Estimates from a network trained on simulations (not simulated directly)

Q: What does ML-r²SCAN+rVV10 with HSE06 band edges give for I41/amd titanium dioxide (101) contacted by I4/mmm tungsten disilicide (001) (remark: this method failed a lab check)?
A: The barrier height ΦBn is 0.15 eV.

Q: What does ML-DFT-r2SCAN give for a vanadium aluminum carbide contact to CdZnTe2(001)?
A: The interfacial energy γ is 0.77 J m⁻².